Calculated results with some random noise added

monoclinic hafnium dioxide, magnesium-on-hafnium substitution next to a tin-on-hafnium substitution by approximate HSE06 (remark: the host may rearrange around Mg_Hf–Sn_Hf(+2); the host may rearrange around Mg_Hf(+1)) → binding energy (positive if they attract) (Mg_Hf(+1) + Sn_Hf(+1) → Mg_Hf–Sn_Hf(+2)) 0.22 eV
ordered Hf0.5Zr0.5O2 (space group Pc), aluminum-on-zirconium substitution next to an yttrium-on-zirconium substitution, modeled as an ordered alloy by approximate HSE06 (remark: the host may rearrange around Al_Zr–Y_Zr(+1); the host may rearrange around Al_Zr(+1)) → binding energy (positive if they attract) (Al_Zr(+1) + Y_Zr(0) → Al_Zr–Y_Zr(+1)) 1.6 eV
cubic boron monoarsenide (space group F-43m), silicon-on-arsenic substitution next to a silicon-on-boron substitution by approximate HSE06 → binding energy (positive if they attract) (between neutral defects) 2.51 eV
wurtzite GaN (space group P63mc), O on N's site next to interstitial F by approximate HSE06 (remark: F_i can rearrange into a lower defect) → binding energy (positive if they attract) (Fermi level at mid-gap) 1 eV
wurtzite ZnO (space group P63mc), S on O's site next to Sn on Zn's site by approximate HSE06 → binding energy (positive if they attract) (Fermi level at the conduction band's bottom) -0.33 eV
2H-aluminium nitride, silicon-on-aluminum substitution next to a native nitrogen interstitial by approximate HSE06 → binding energy (positive if they attract) (Si_Al(+1) + N_i(-1) → Si_Al–N_i(0)) 1.22 eV
diamond cubic Si (space group Fd-3m), Al on Si's site next to a vacancy of Si by approximate HSE06 → binding energy (positive if they attract) (between neutral defects) 1.58 eV
4H-carborundum, boron-on-carbon substitution next to a phosphorus-on-carbon substitution by approximate HSE06 → binding energy (positive if they attract) (B_C(0) + P_C(+1) → B_C–P_C(+1)) 0.46 eV
monoclinic zirconium oxide (space group P21/c), carbon-on-oxygen substitution next to a scandium-on-zirconium substitution by approximate HSE06 → binding energy (positive if they attract) (between neutral defects) 2.67 eV
zinc-blende GaP (space group F-43m), Si on Ga's site next to Te on P's site by approximate HSE06 → binding energy (positive if they attract) (Si_Ga(+1) + Te_P(+1) + 2 e⁻ → Si_Ga–Te_P(0)) 0.75 eV
theta-aluminium oxide (space group C2/m), gallium-on-aluminum substitution next to a magnesium-on-aluminum substitution by approximate HSE06 → binding energy (positive if they attract) (Ga_Al(0) + Mg_Al(0) → Ga_Al–Mg_Al(0)) 0.19 eV
α-quartz silicon dioxide (space group P3221), oxygen vacancy defect next to a silicon vacancy defect by approximate HSE06 (remark: a lower state of v_O–v_Si(+2) may be missing; v_O–v_Si(+2) may not be converged) → binding energy (positive if they attract) (Fermi level at the valence band's top) 3.48 eV
beta-gallia (space group C2/m), fluorine-on-oxygen substitution next to a sulfur-on-oxygen substitution by approximate HSE06 → binding energy (positive if they attract) (F_O(+1) + S_O(+2) → F_O–S_O(+3)) -0.42 eV
alpha-germanium, substitutional boron atom next to an interstitial oxygen atom by approximate HSE06 → binding energy (positive if they attract) (between neutral defects) 0.98 eV
indium gallium zinc oxide (space group P2/m), zinc vacancy defect next to an interstitial hydrogen atom, modeled as an ordered alloy by approximate HSE06 → binding energy (positive if they attract) (v_Zn(-2) + H_i(+1) → v_Zn–H_i(-1)) 2.32 eV
bixbyite indium sesquioxide (space group Ia-3), fluorine-on-oxygen substitution next to a molybdenum-on-indium substitution by approximate HSE06 → binding energy (positive if they attract) (F_O(+1) + Mo_In(+3) → F_O–Mo_In(+4)) -1.23 eV